Learned estimates of DFT results for real and hypothetical materials.

Calculations on TiOCl [Pmmn] with ML-r2SCAN+U+rVV10 (remark: without LO-TO splitting) yield a highest zone-center phonon frequency of 610 cm-1.
Calculations on CrV3Se8 [Cm] with ML-r2SCAN+rVV10 (remark: without LO-TO splitting) yield a highest zone-center phonon frequency of 341 cm-1.
With ML-r2SCAN+U+rVV10, we obtain for FeLiBr4 [I-4] (remark: without LO-TO splitting) a highest zone-center phonon frequency of 349 cm-1.
With ML-r2SCAN+rVV10, we obtain for ZnRb3 [P63/mmc] (remark: without LO-TO splitting) a highest zone-center phonon frequency of 160 cm-1.
With ML-r²SCAN, we obtain for BaK2P4O12 [P1] (remark: without LO-TO splitting) a highest zone-center phonon frequency of 1281 cm-1.
Calculations on S2H7VO5P [Pnma] with ML-r2SCAN+U+rVV10 (remark: without LO-TO splitting) yield a highest zone-center phonon frequency of 3580 cm-1.
Calculations on BaYAgTe3 [P21/m] with ML-r2SCAN+rVV10 (remark: without LO-TO splitting) yield a highest zone-center phonon frequency of 167 cm-1.
Calculations on Zn3Mg2As2O2 [I4/mmm] with ML-r²SCAN (remark: without LO-TO splitting) yield a highest zone-center phonon frequency of 472 cm-1.
With ML-r²SCAN, we obtain for Ti3AlO [Cmcm] (remark: without LO-TO splitting) a highest zone-center phonon frequency of 539 cm-1.
With ML-r²SCAN, we obtain for AlSi3Ag2BS7 [I-4] (remark: without LO-TO splitting) a highest zone-center phonon frequency of 655 cm-1.
With ML-r²SCAN, we obtain for ZrInSbO6 [P6322] (remark: without LO-TO splitting) a highest zone-center phonon frequency of 731 cm-1.
With ML-r2SCAN+rVV10, we obtain for Hf3N2Cl2O13 [P212121] (remark: without LO-TO splitting) a highest zone-center phonon frequency of 1464 cm-1.
Calculations on SrKAsO4 [P63] with ML-r²SCAN (remark: without LO-TO splitting) yield a highest zone-center phonon frequency of 865 cm-1.
Calculations on Ga3AlSiSe7 [I-4] with ML-r2SCAN+rVV10 (remark: without LO-TO splitting) yield a highest zone-center phonon frequency of 417 cm-1.
With ML-r2SCAN+U, we obtain for WTi2O6 [C2/m] (remark: without LO-TO splitting) a highest zone-center phonon frequency of 763 cm-1.
With ML-r²SCAN, we obtain for CaSrK2B2O6 [P3m1] (remark: without LO-TO splitting) a highest zone-center phonon frequency of 1305 cm-1.